To the reader: each result here is what a machine-learned model estimates the named functional would give, not a calculation or measurement. Some random noise has been added.

In this work, the interstitial trapping energy (energy before capture minus energy after, neutral charge states throughout) for a dopant-vacancy complex of composition Te3V in α-germanium with one zinc atom in an interstitial position attached at the estimated HSE06 level is 2.17 eV.
The value we adopt for the estimated r²SCAN+rVV10 relaxed interfacial work of separation of the Cr (110)/ThO<sub>2</sub> (110) (fluorite structure) interface after the addition of an amount of oxygen equivalent to 3/4 ML (remark: this method failed a lab check: a work of adhesion's change between two substrates) is about 0.7 J/m².
Estimated interfacial work of separation for the Sr (111)-on-Ta<sub>2</sub>C (01-11) (anti-CdI2 structure) interface carrying 0.56 ML of titanium (remark: this method has passed no lab check, and failed one on pairs that react) (estimated r²SCAN+rVV10): 1.94 J/m².
As for C_{Si}–Au_{Si} in diamond cubic silicon, the pair binding energy (neutral pair from neutral constituents, energy cost of separating the pair) with estimated HSE06 comes out at 0.1 eV.
Using estimated r2SCAN, we find that the work of separation (relaxed, with the impurity staying on whichever surface gives the lower energy) for Nb (110) deposited over an amount of chlorine equivalent to 1/3 ML on La<sub>2</sub>O<sub>3</sub> (0001) (A-type sesquioxide structure) (remark: not checked against measurements) is 0.6 J/m².
For reference, the estimated HSE06 E_bind for neutral defects (energy cost of separating the pair) for the Coᵢ–V_Cu complex in cuprite (dicopper oxide) is about 2.6 eV.
For an interface holding 7.9 atoms/nm² of oxygen between Nb (110) and SrO-terminated SrTiO<sub>3</sub> (001) (cubic perovskite structure) (remark: this method failed a lab check: a work of adhesion's change between two substrates), the estimated r²SCAN+rVV10 separation energy per unit area (after relaxation, impurity kept on the side that minimizes the energy) is 1.16 J/m².
Question: For the complex formed by the Zr interstitial and an Au substitutional on Ge in zinc-blende Si0.5Ge0.5 (F-43m, no. 216, ordered alloy phase), what is the binding energy (positive if they attract) (between neutral defects) in estimated HSE06? Answer: about 1.6 eV.
The entry for C on Zn's site next to interstitial H in ZnTe (F-43m) records the estimated HSE06 binding energy of the complex for neutral pair from neutral constituents (positive if bound) as 2.6 eV.
Using estimated r2SCAN, we find that the solute segregation energy (energy with the dopant at its preferred interface site less that with it in the semiconductor) for gallium at a site normally held by Si at the Si (111) face beneath a layer of TiAl<sub>2</sub> (remark: an idealized interface) is -1.04 eV.
Applied to an interface between Zr<sub>5</sub>Ge<sub>3</sub> and Si (110) containing an interstitial sodium atom (remark: an idealized interface), estimated r2SCAN gives the segregation energy (best interface site versus semiconductor bulk, negative values favour pile-up) as -0.85 eV.
In the estimated HSE06 description of the complex formed when an interstitial sulfur atom joins a single Te2V defect in diamond cubic Si (Fd-3m), the trapping energy (energy released when the neutral cluster binds one more neutral interstitial) is about 3.4 eV.
In this work, the work of separation (relaxed separated slabs minus the joined interface, per unit area, with the impurity on its preferred side) for a layer of Ta (110) on a substrate of Ti-terminated Ti<sub>2</sub>AlN (0001) (211 MAX structure) with manganese at 13.1 atoms per nm² sandwiched between them (remark: not checked against measurements) at the estimated r2SCAN level is 5.0 J/m².
The estimated HSE06 prediction for the binding energy E_b (positive if bound) for neutral pair from neutral constituents of Zr on Ge's site next to interstitial Cu in diamond-cubic Ge (Fd-3m) is about 2.5 eV.
Estimated HSE06 predicts the binding energy (positive if they attract) (between neutral defects) for a nearest-neighbor Hf_Ti–Fᵢ pair in anatase (titanium(IV) oxide) to be 1.21 eV.
Estimated r2SCAN puts the relaxed work of separation for Ag (111) deposited over 1.2e15 chlorine atoms per square centimetre on LaOBr (001) (matlockite structure) (remark: not checked against measurements) at 0.2 J/m².
If you need the binding energy (positive if they attract) (between neutral defects) for Al on Cd's site next to As on Cd's site in zinc-blende CdTe (F-43m), estimated HSE06 gives about 0.4 eV.
The estimated r2SCAN functional places the segregation energy (energy change on moving the dopant from inside the semiconductor to its most stable interface site) for gallium at a site normally held by Si at the interface of Si (001) with an overlayer of ZrMo<sub>2</sub> (remark: an idealized interface) at about -1.6 eV.
